These calculated values have been blurred a little, so none is exact

approximate HSE06 predicts that Li_i in charge state +1 in Y2O3 (space group Ia-3) (bixbyite) has an activation energy for migration (in all three dimensions) of 0.88 eV. approximate r2SCAN predicts that Sb_int in the -1 charge state in ZnS (zinc-blende) (remark: In r2SCAN a form with the displaced host atom further from the guest, or the host further rearranged, lies up to 0.2 eV below the lowest compact form) has an activation energy for migration (in all three dimensions) of 0.49 eV. approximate HSE06 gives Li_Zn with a neighbouring V_Zn with charge -3 in ZnTe (space group F-43m) (zinc-blende) (remark: The guest and the vacancy have formal charges of one sign, so they may repel, and be kept together only by the definition) a migration barrier (in all three dimensions) of 1.24 eV. approximate r2SCAN gives W on interstitial sites [+2] in GeO2 (space group P3121) (α-quartz) (remark: r2SCAN's barrier changed by +0.51 eV from the smaller supercell to the larger, so it may not be converged in the cell's size; In r2SCAN a form with the displaced host atom further from the guest, or the host further rearranged, lies up to 0.1 eV below the lowest compact form) a long-range migration barrier (along [0 0 1]) of 1.47 eV. approximate r2SCAN predicts that vacancy-mediated Fe_Ga (V_Ga partner) in charge state -3 in GaN (space group P63mc) (wurtzite, unpaired electrons: 5) has a kinetic barrier to long-range diffusion (within the (0 0 1) plane) of 2.15 eV. approximate r2SCAN predicts that the +2 state of Ta atom at an interstitial site in θ-Al2O3 (unpaired electrons: 1) has an energy barrier for diffusion (excluding formation) (along [0 0 1]) of 1.52 eV. approximate r2SCAN gives Cu_Ta–V_Ta pair in TaC (space group Fm-3m) (rock-salt) an activation energy for migration (in all three dimensions) of 4.13 eV.